## diniobium nitride (Nb$_{2}$N) in P$\bar{3}$m1, no. 164, (01$\bar{1}$2) facet
ML-r²SCAN results
E$_{vac}$ − E$_{F}$: 3.51 eV

## Zn$_{2}$GeSiN$_{4}$ in Pmn2$_{1}$, no. 31
ML-r²SCAN results
isotope-pure κ$_{ph}$ at room temperature, averaged over directions (BTE, r2SCAN): 61 W m-1 K-1

## SrNiAuP in P4/nmm, no. 129
ML-r²SCAN results
bulk modulus B$_{0}$: 72 GPa

## Mg$_{2}$ZnO$_{3}$ in Imm2, no. 44, vacant Zn site, Δμ at the growth limit of lowest defect ΔH$_{f}$
ML-r2SCAN with HSE06 band edges results
remark: further charges may be stable
formation energy with the Fermi level at midgap: 3.82 eV

## monolayer SnO/Pt(110)
ML-r2SCAN+rVV10 results
unrelaxed W$_{sep}$: 2.98 J/m2

## K$_{2}$LiPb$_{2}$BrO$_{7}$ in P4/mmm, no. 123, for T = 300 K
ML-r2SCAN+rVV10 results
isotopically pure κ$_{ph}$: 1.53 W m-1 K-1

## Y$_{2}$PdZn(100) surface in Amm2, no. 38
ML-r²SCAN results
E$_{vac}$ − E$_{F}$: 3.08 eV

## YCoRu$_{2}$Ga$_{4}$ in R$\bar{3}$m, no. 166
ML-r²SCAN results
plasma energy: 3.41 eV

## rhombohedral PdCoO$_{2}$(0001) on bcc V(111)
ML-r2SCAN+rVV10 results
remark: this method failed a lab check
work of separation per unit area: 6.23 J/m2

## ScGa$_{3}$N$_{4}$ in Cm, no. 8, Zr at the Sc position, Δμ at the growth limit of lowest defect ΔH$_{f}$
ML-r2SCAN with HSE06 band edges results
remark: further charges may be stable
formation energy with the Fermi level at midgap: -0.27 eV

## Ba$_{10}$Zn$_{2}$Ag$_{3}$C$_{3}$N$_{2}$ in P31m, no. 157
ML-r²SCAN results
plasma energy: 1.68 eV

## trigonal Mg$_{3}$Nb$_{6}$O$_{11}$(01$\bar{1}$2) on tetragonal AlGaAs$_{2}$(100) [zincblende (110)]
ML-r2SCAN+rVV10 results
remark: this method failed a lab check
work of separation per unit area: 1.39 J/m2

## Mg8ScAl15Ge8N32 in I-4
ML-HSE06 results
high-frequency dielectric constant ε$_{∞}$: 4.36

## a-Ta$_{0.76}$Ti$_{0.24}$O$_{2.38}$
ML-r2SCAN with HSE06's shift results
remark: a learned potential made the glass; this method failed a lab check
estimated optical gap E$_{opt}$ from Tauc extrapolation: 4.40 eV

## Mg$_{3}$Rh$_{2}$Ga in P4/mmm, no. 123
ML-r²SCAN results
bulk modulus B$_{0}$: 93 GPa

## ZnSiO$_{2}$ in Ima2, no. 46
ML-HSE06 results
high-frequency dielectric constant ε$_{∞}$: 3.76